# Learned estimates of DFT results (not calculations)

ML-r2SCAN+rVV10 predicts that chromium(110) deposited on Ga-terminated Ti2GaC(0001) (remark: this method failed a lab check) has an ideal work of separation (W_sep) of 3.63 J m⁻².
ML-r2SCAN+rVV10 predicts that a chromium(110) contact to monolayer bismuth oxychloride has an ideal work of separation (unrelaxed) of 1.52 J m⁻².
an ML model of a dielectric-dependent hybrid with spin–orbit coupling predicts that the junction between β-Ga0.75Al1.25O3 and β-Ga1.5Al0.5O3, coherently strained to (−201)-oriented β-Al1.25Ga0.75O3 (remark: this method failed a lab check) has an E_c(second layer) - E_c(first layer) of -0.75 eV.
ML-r2SCAN+rVV10 predicts that K2CaCdAs2 (P-4m2) has an effective mass (holes) of 1.27 m_0.
ML-DFT-r2SCAN predicts that Sb4Pt2AlSi (P-6m2) has a plasma energy ħω_p of 4.26 eV.
ML-r2SCAN+U predicts that W5TaO18(NO2) (C2) has a ΔH_f of -2.06 eV atom⁻¹.
ML-r2SCAN+rVV10 gives the (110) surface of CaZnSe2 (Pmc21) (from the bulk band edges) an ionization potential (IP) of 5.42 eV.
an ML model of the study of adsorption in HSE06+D4 (starting from r2SCAN's structures) gives a (3-2-12)-oriented surface of thallium antimony sulfide (TlSbS2) (R-3) a ΔE_H* (HSE06+D4) of 0.84 eV.
an ML model of the study of adsorption in HSE06 (starting from r2SCAN+rVV10's structures) gives the (110) surface of Y11Ni60Pb6 (Im-3m) an energy of sulfur adsorption with the Heyd–Scuseria–Ernzerhof (HSE06) functional of -3.07 eV.
ML-DFT-r2SCAN gives Nd3TaN4 (C2/c) a G-modulus of 101 GPa.
ML-r2SCAN+rVV10 with HSE06 band edges predicts that ruthenium(0001) deposited on beryllium aluminate (100) has a φ_Bn of 5.27 eV.
ML-r2SCAN+rVV10 with HSE06 band edges predicts that C on P's site in In2AsP (P-4m2) (in the growth that favours it most) (remark: further charges may be stable) has a formation energy for E_F in the middle of the band gap of 2.58 eV.
ML-DFT-r2SCAN gives TlInO2 (R-3m) an isotope-pure κ_ph at T = 300 K, averaged over directions (BTE, r2SCAN) of 5.9 W m⁻¹ K⁻¹.
ML-DFT-r2SCAN predicts that a-Ga0.36In0.32Si0.21Zn0.11O1.55 (remark: a learned potential made the glass) has a total dielectric constant (electronic + ionic) of 11.1.
ML-BEEF-vdW, on RPBE's structures predicts that a (10-10)-oriented surface of La2PtCuGe2 (P-6m2) has an energy of adsorption E_ad of oxygen at the BEEF-vdW level of -1.92 eV.
ML-DFT-r2SCAN gives Be6Ga8AlGe6B3N24 (P1) an electron effective mass m* of 0.32 m_0.
ML-r2SCAN+rVV10 with HSE06 band edges gives lanthanum(001) deposited on tantalum(V) nitride (110) a φ_Bn of 0.24 eV.
ML-DFT-HSE06 gives TeAsSe (Pca21) a predicted band gap of 0.67 eV.
ML-r2SCAN+rVV10 with HSE06 band edges predicts that nickel substituting for lithium in Li6AsS5At (P1) (under the most favorable growth conditions for the defect) (remark: further charges may be stable) has a formation energy for E_F in the middle of the band gap of 0.96 eV.
ML-r2SCAN+rVV10 with HSE06 band edges predicts that a CuZn(110) contact to monolayer zirconium diselenide (remark: this method failed a lab check) has a φ_Bn of 0.24 eV.
ML-G0W0 with spin-orbit coupling gives Ge8Te7S (P-1) a predicted band gap of 0.70 eV.
ML-HSE06 with spin–orbit coupling predicts that the junction between Ge0.46875Si0.53125 and Ge0.5625Si0.4375, coherently strained to (001)-oriented Si0.40625Ge0.59375 (remark: this method failed a lab check) has an E_v(first layer) - E_v(second layer) of -0.06 eV.
ML-DFT-r2SCAN predicts that ZrIn on amorphous ZrO2 (remark: a learned potential made the glass) has a work of separation W_sep without relaxation of 2.15 J m⁻².
ML-DFT-r2SCAN predicts that Si4Ag2Pd7Pt7 (I4/mmm) has a G-modulus of 60 GPa.
ML-r2SCAN+U gives CoMnAl2O6 (R3) a G-modulus of 125 GPa.
ML-RPBE gives a (100)-oriented surface of Sc4SnSiN (Cmcm) a Cl adsorption energy (RPBE) of -2.56 eV.
ML-r2SCAN+rVV10 predicts that Cs4YBi3 (P21/c) has a B_0 of 12.9 GPa.
ML-r2SCAN+rVV10 predicts that Cd4TlAs3 (R-3m) has a G-modulus of 20.5 GPa.
ML-DFT-r2SCAN predicts that K3Al2(PO4)3 (Pna21) has an electron effective mass m* of 0.54 m_0.
ML-r2SCAN+rVV10 predicts that a-AlBOxNy (Al:B = 58:42, O:N = 84:16) (remark: a learned potential made the glass) has a tensile modulus of 123 GPa.
ML-DFT-r2SCAN gives a (112)-oriented surface of ScZrPt6 (P4/mmm) an electron work function of 4.95 eV.
ML-r2SCAN+rVV10 gives a-Fe93O7 (2.358 g/cm3) (remark: a learned potential made the glass) a tensile modulus of 171 GPa.